Crystal, Symmetry, Case, Theory, VBM depth below vacuum [eV]
(001)-oriented Sc3NTe3 surface, "P21/c, No. 14", from the bulk band edges, ML-HSE, 5.38
(210)-oriented Ba2CrSbO6 surface, "Fm-3m, No. 225", from the bulk band edges, ML-HSE, 5.13
(101)-oriented Ba4As2O surface, "I4/mmm, No. 139", from the bulk band edges, ML-HSE, 2.34
(112)-oriented ordered Ba0.5Sr0.5Na2GeS4 surface, "C2/c, No. 15", from the bulk band edges, ML-r²SCAN, 5.24
(110)-oriented NiAl2S4 surface, "Imma, No. 74", from the bulk band edges, ML-HSE, 6.39
(111)-oriented BaZnSb2O5 surface, "C2/c, No. 15", from the bulk band edges, ML-r²SCAN, 5.28
(001)-oriented Y9Ga3Bi4O24 surface, "P-1, No. 2", from the bulk band edges, ML-r²SCAN, 4.57
(11-20)-oriented YNi2SbO6 surface, "R3, No. 146", from the bulk band edges, ML-r2SCAN+U, 6.97
(001)-oriented K2NaYO3 surface, "P21/c, No. 14", from the bulk band edges, ML-r²SCAN, 2.87
ZrS3, P21/m, "(10-1) surface, from the bulk band edges", ML-HSE, 6.40
(100)-oriented Mn2Ti3O8 surface, "C2/m, No. 12", from the bulk band edges, ML-HSE, 5.25
(101)-oriented GeS2 surface, "I-42d, No. 122", from the bulk band edges, ML-HSE, 7.08
(10-1)-oriented Mn2Cr2P2S13 surface, "P2, No. 3", from the bulk band edges, ML-HSE, 6.36
(001)-oriented AgMgF3 surface, "Cmcm, No. 63", from the bulk band edges, ML-HSE, 7.90
Cs2Bi2, Pbam, "(010) surface, from the bulk band edges", ML-r2SCAN+rVV10, 1.93
(010)-oriented KPOF5 surface, "P-1, No. 2", from the bulk band edges, ML-r2SCAN+rVV10, 7.91
SrP4, P21/c, "(100) surface, from the bulk band edges", ML-r2SCAN+rVV10, 3.07
(110)-oriented Sr2GaTaO6 surface, "Fm-3m, No. 225", from the bulk band edges, ML-r²SCAN, 6.91
CaS3, Aea2, "(100) surface, from the bulk band edges", ML-r2SCAN+rVV10, 4.70
(110)-oriented Ba3TiS5 surface, "I4/mcm, No. 140", from the bulk band edges, ML-HSE, 5.03
ZrNb3O6, R-3, "(0001) surface, from the bulk band edges", ML-HSE, 4.17
(-111)-oriented CuN10 surface, "P-1, No. 2", from the bulk band edges, ML-HSE, 7.74
(112)-oriented Au3Cr11O18 surface, "P-1, No. 2", from the bulk band edges, ML-r²SCAN, 4.98
(021)-oriented Sr2HfTe4 surface, "Pbam, No. 55", from the bulk band edges, ML-r2SCAN+rVV10, 4.40
(100)-oriented C8H4KNO2 surface, "P21/c, No. 14", from the bulk band edges, ML-r²SCAN, 4.81
Rb2PtAs2S6, P-3, "(0001) surface, from the bulk band edges", ML-r²SCAN, 3.73
(11-1)-oriented MnSeF2 surface, "P21/c, No. 14", from the bulk band edges, ML-r²SCAN, 5.50
SrCF2, R-3m, "(11-20) surface, from the bulk band edges", ML-r²SCAN, 4.41
(001)-oriented TiOS surface, "C2/m, No. 12", from the bulk band edges, ML-HSE, 7.04
(110)-oriented SrI2·2H2O surface, "C2/c, No. 15", from the bulk band edges, ML-HSE, 6.78
Cd2TeAs4Se3, Cc, "(010) surface, from the bulk band edges", ML-HSE, 5.56
YAg2SbSe4, P2/m, "(100) surface, from the bulk band edges", ML-HSE, 4.60